Surrogate-model predictions

formula & case & functional & result \\
\hline
β-Ga2O3 & Ca occupying one Ga site in the first coordination shell of the Ga vacancy & ML-HSE06 & binding energy associated with Ca_Ga(-1) + v_Ga(-2) → Ca_Ga–v_Ga(-3) -0.2 eV \\
bixbyite In2O3 & N_O-Sc_In complex & estimated HSE06 & energy gain upon N_O(-1) + Sc_In(0) → N_O–Sc_In(-1) -0.23 eV \\
monoclinic HfO2 & In_Hf substitution paired with molybdenum on the hafnium site & estimated HSE06 & charge-conserving binding energy for In_Hf(0) + Mo_Hf(+2) → In_Hf–Mo_Hf(+2) 0.16 eV \\
wurtzite AlN & first-neighbour pair formed by one K atom in place of a host Al atom and the S_N substitutional defect & estimated HSE06 & binding energy (positive if they attract) (Fermi level at the valence band's top) -0.03 eV \\